monoclinic ScMnLa2S6 [P21/c], (011) face, from the bulk band edges | ML-HSE06 | ionization potential: 5.7 eV
rhombohedral TmNaS2 [R-3m], (10-110) face, from the bulk band edges | ML-r²SCAN+rVV10 (remark: 4f levels left out) | ionization potential: 5.5 eV
rhombohedral RuRh2Ba3O9 [R3m], (11-20) face, from the bulk band edges | ML-r2SCAN | ionization potential: 4.8 eV
cubic PbS (lead sulfide) [Fm-3m], (111) face, from the bulk band edges | ML-r²SCAN+rVV10 | ionization potential: 3.8 eV
trigonal Zn4Tl4NaSe3Cl7 [P3m1], (11-20) face, from the bulk band edges | ML-HSE06 | ionization potential: 6.0 eV
monoclinic Cd2Si2AsSb3 [C2], (100) face, from the bulk band edges | ML-r2SCAN | ionization potential: 4.8 eV
orthorhombic CrFe3O6 [Cmc21], (130) face, from the bulk band edges | ML-r2SCAN | ionization potential: 5.9 eV
Pb2CdO2Cl2 [C2/m], (021) surface, from the bulk band edges | ML-r²SCAN+rVV10 | ionization potential: 6.2 eV
monoclinic IrRb3F6 [C2/m], (10-2) face, from the bulk band edges | ML-r2SCAN | ionization potential: 4.3 eV
rhombohedral Pb8AlRb5 [R-3m], (0001) face, from the bulk band edges | ML-r2SCAN | ionization potential: 2.2 eV
monoclinic SnAgPO5 [C2/c], (100) face, from the bulk band edges | ML-HSE06 | ionization potential: 7.1 eV
tetragonal Cd2MgAs2 [I41/acd], (101) face, from the bulk band edges | ML-HSE06 | ionization potential: 4.5 eV
trigonal RuCoBaO6 [P312], (11-20) face, from the bulk band edges | ML-r²SCAN+U | ionization potential: 5.9 eV
rhombohedral BBiF6 [R-3], (2-1-13) face, from the bulk band edges | ML-HSE06 | ionization potential: 9.6 eV
monazite lanthanum phosphate, (001) face, from the bulk band edges | ML-HSE06 | ionization potential: 8.6 eV
rhombohedral TiGeF8 [R-3], (10-17) face, from the bulk band edges | ML-r2SCAN | ionization potential: 11.3 eV